According to ML-r2SCAN meta-GGA, Y4Pd [I-42d] has a predicted energy gap of 0.00 eV.
At the ML-r2SCAN meta-GGA level, K2Mg3H8(0001) surface [R-3m] shows a surface energy σ of 0.24 J m-2.
According to an ML model of a dielectric-dependent hybrid+SOC, β-Al1.5In0.5O3/β-Al0.75In0.25GaO3 on β-Al0.25Ga1.75O3(010) (remark: this method failed a lab check) has an Ec(β-Al0.75In0.25GaO3) - Ec(β-Al1.5In0.5O3) of -0.28 eV.
At the ML-r2SCAN meta-GGA level, Li2NiHfO4 [I-42m] shows a B0 of 129 GPa.